Estimates for ideal, clean interfaces

formula	theory	remark	work of separation [J/m²]
Sr(111) on Y2Si2O7(110) (thortveitite structure)	estimated r²SCAN+rVV10	this method failed a lab check: a work of adhesion's change between two substrates	0.81
P42/mnm MgH2(100) on I4/mcm RbN3(112)	estimated r²SCAN+rVV10	-	0.4